Predictions of a model fitted to DFT for materials that may not exist (not calculations):

[ML-r2SCAN+rVV10] CsFeBi (P4/nmm): amorphous limit of the lattice thermal conductivity = 0.26 W/(m K)
[ML-r2SCAN] intermetallic Sr4Pt2Au (C2/m, No. 12) (remark: probably metallic, and in good metals electrons carry most of the heat): amorphous limit of the lattice thermal conductivity = 0.33 W/(m K)
[ML-r2SCAN] intermetallic Ni2Nb6Mo (P-1, No. 2) (remark: probably metallic, and in good metals electrons carry most of the heat): amorphous limit of the lattice thermal conductivity = 0.9 W/(m K)
[ML-r2SCAN] intermetallic Mg8Al (I4/mmm, No. 139) (remark: probably metallic, and in good metals electrons carry most of the heat): amorphous limit of the lattice thermal conductivity = 1.0 W/(m K)
[ML-r2SCAN] lanthanum copper telluride (La7Cu2Te2) (Imm2, No. 44) (remark: probably metallic, and in good metals electrons carry most of the heat): amorphous limit of the lattice thermal conductivity = 0.38 W/(m K)
[ML-r2SCAN] Sc4Fe3 (I-43m) (remark: probably metallic, and in good metals electrons carry most of the heat): amorphous limit of the lattice thermal conductivity = 0.77 W/(m K)
[ML-r2SCAN] magnesium scandium bismuth oxide (Mg5Sc6Bi3O9) (I4/mmm, No. 139) (remark: probably metallic, and in good metals electrons carry most of the heat): amorphous limit of the lattice thermal conductivity = 1.1 W/(m K)
[ML-r2SCAN] Cu2Al2TeS3 (C2, No. 5): amorphous limit of the lattice thermal conductivity = 0.8 W/(m K)
[ML-r2SCAN] copper vanadium oxide (Cu4VO2) (Cmcm, No. 63) (remark: probably metallic, and in good metals electrons carry most of the heat): amorphous limit of the lattice thermal conductivity = 1.1 W/(m K)
[ML-r2SCAN] magnesium calcium fluoride (MgCa2F6) (I4/mmm, No. 139): amorphous limit of the lattice thermal conductivity = 1.4 W/(m K)
[ML-r2SCAN+rVV10] europium manganese antimonide (EuMn2Sb2) (P-3m1, No. 164) (remark: probably metallic, and in good metals electrons carry most of the heat): amorphous limit of the lattice thermal conductivity = 0.50 W/(m K)
[ML-r2SCAN] intermetallic GdOs2Ga2 (P4/nbm, No. 125) (remark: probably metallic, and in good metals electrons carry most of the heat): amorphous limit of the lattice thermal conductivity = 0.68 W/(m K)
[ML-r2SCAN+rVV10] barium zinc selenide (Ba2ZnSe3) (P-3m1, No. 164): amorphous limit of the lattice thermal conductivity = 0.40 W/(m K)
[ML-r2SCAN] lanthanum nickel magnesium germanide (La2Ni3MgGe4) (P-4m2, No. 115) (remark: probably metallic, and in good metals electrons carry most of the heat): amorphous limit of the lattice thermal conductivity = 0.9 W/(m K)
[ML-r2SCAN] aluminum iron tin sulfide (Al10FeSn2S18) (P-31m, No. 162): amorphous limit of the lattice thermal conductivity = 0.8 W/(m K)
[ML-r2SCAN+U] iron bismuth manganese nitride (FeBiMnN4) (Cmcm, No. 63) (remark: probably metallic, and in good metals electrons carry most of the heat): amorphous limit of the lattice thermal conductivity = 0.9 W/(m K)
[ML-r2SCAN+rVV10] Tb7GeTe7Pd8 (Pnma, No. 62) (remark: probably metallic, and in good metals electrons carry most of the heat): amorphous limit of the lattice thermal conductivity = 0.53 W/(m K)
[ML-r2SCAN] intermetallic HoAl2 (P6422, No. 181) (remark: probably metallic, and in good metals electrons carry most of the heat): amorphous limit of the lattice thermal conductivity = 0.9 W/(m K)
[ML-r2SCAN] intermetallic Ca3ZnAl (Cmcm, No. 63) (remark: probably metallic, and in good metals electrons carry most of the heat): amorphous limit of the lattice thermal conductivity = 0.63 W/(m K)
[ML-r2SCAN+rVV10] Lu6Sb3AsP2 (C2/m, No. 12) (remark: probably metallic, and in good metals electrons carry most of the heat): amorphous limit of the lattice thermal conductivity = 0.60 W/(m K)
[ML-r2SCAN] intermetallic La2CuAu3 (Pmm2, No. 25) (remark: probably metallic, and in good metals electrons carry most of the heat): amorphous limit of the lattice thermal conductivity = 0.37 W/(m K)
[ML-r2SCAN] SrLu2O4 (Fd-3m): amorphous limit of the lattice thermal conductivity = 0.9 W/(m K)
[ML-r2SCAN] calcium nickel rhodium antimonide (Ca2NiRh4Sb3) (P-4m2, No. 115) (remark: probably metallic, and in good metals electrons carry most of the heat): amorphous limit of the lattice thermal conductivity = 0.65 W/(m K)
[ML-r2SCAN] NbBiP2O9 (C2/c, No. 15): amorphous limit of the lattice thermal conductivity = 1.1 W/(m K)
[ML-r2SCAN+rVV10] intermetallic Ba3Ca2Bi3 (P63/mmc, No. 194) (remark: probably metallic, and in good metals electrons carry most of the heat): amorphous limit of the lattice thermal conductivity = 0.32 W/(m K)
[ML-r2SCAN] intermetallic Ta2W4PdAu (Pmma, No. 51) (remark: probably metallic, and in good metals electrons carry most of the heat): amorphous limit of the lattice thermal conductivity = 0.82 W/(m K)
[ML-r2SCAN] Sc3Mn3Al5Zn6Fe3Rh12 (Pmmm, No. 47) (remark: probably metallic, and in good metals electrons carry most of the heat): amorphous limit of the lattice thermal conductivity = 1.1 W/(m K)
[ML-r2SCAN] Mg3LiZn8 (P3m1) (remark: probably metallic, and in good metals electrons carry most of the heat): amorphous limit of the lattice thermal conductivity = 0.9 W/(m K)
[ML-r2SCAN] Sc2ZrTaCu2W3 (Amm2, No. 38) (remark: probably metallic, and in good metals electrons carry most of the heat): amorphous limit of the lattice thermal conductivity = 0.78 W/(m K)
[ML-r2SCAN] Ba2MgAg2 (C2/m) (remark: probably metallic, and in good metals electrons carry most of the heat): amorphous limit of the lattice thermal conductivity = 0.29 W/(m K)
[ML-r2SCAN] Ca12MgZr3Ag6Pd21 (C2, No. 5) (remark: probably metallic, and in good metals electrons carry most of the heat): amorphous limit of the lattice thermal conductivity = 0.64 W/(m K)
[ML-r2SCAN+rVV10] CsIn5Br6 (C2/m): amorphous limit of the lattice thermal conductivity = 0.22 W/(m K)